Surrogate-model predictions

Crystal & Space group & Case & Method & Remark & Result \\
\hline
β-SiC & - & Pt_C-Sr_Si pair & ML-estimated HSE06 & shallow levels aren't counted & +3/+2 thermodynamic level (from VBM) 0.24 eV \\
cubic GaAs & - & Si occupying one As site and one Fe atom in place of a host Ga atom on neighbouring sites & ML-predicted HSE06 & shallow levels aren't counted & thermodynamic -1/-2 level above the valence band 1.07 eV \\
α-quartz GeO2 & - & complex of a N_O substitution and Na in place of one Ge atom & estimated HSE06 & shallow levels aren't counted & +2/+1 level relative to the VBM 1.86 eV \\
h-BN & P63/mmc & B replacing a N atom paired with a Ta_B substitution & ML-predicted HSE06 & shallow levels aren't counted & ε(-1/-2) above the valence band maximum 5.32 eV \\
diamond-cubic Ge & Fd-3m & first-neighbour pair formed by As substituting for Ge and the Cl interstitial & ML-estimated HSE06 & shallow levels aren't counted & ε(+2/+1) referenced to the valence band edge 0.28 eV \\
α-Al2O3 & R-3c & Ag_Al-Li_Al pair & ML-predicted HSE06 & shallow levels aren't counted & +2/+1 charge-state transition energy above the VBM 0.19 eV \\
monoclinic ZrO2 & - & iron in place of one zirconium atom paired with yttrium at a zirconium site & estimated HSE06 & shallow levels aren't counted & thermodynamic charge transition level (+2/+1) from the valence band 0.17 eV \\
rutile TiO2 & - & In on Ti's site next to Sb on Ti's site & ML-predicted HSE06 & shallow levels aren't counted & +2/+1 charge-state transition energy above the VBM 0.24 eV \\
rutile SnO2 & - & Sc substituting for Sn with the C_O substitutional defect as its nearest neighbour & estimated HSE06 & shallow levels aren't counted & +3/+1 charge-state transition energy above the VBM 1.98 eV \\
zinc-blende AlAs & - & one C atom in an interstitial position directly beside S on the As sublattice & surrogate HSE06 & shallow levels aren't counted & transition level above valence band (0/-1) 1.07 eV \\
monoclinic HfO2 & - & B on Hf's site next to W on Hf's site & ML-predicted HSE06 & shallow levels aren't counted & ε(-1/-2) referenced to the valence band edge 4.97 eV \\
zincite (ZnO) & - & complex of substitutional C on the O sublattice and an O_Zn substitution & ML-estimated HSE06 & shallow levels aren't counted & location of ε(+1/0) above the valence band edge 1.62 eV \\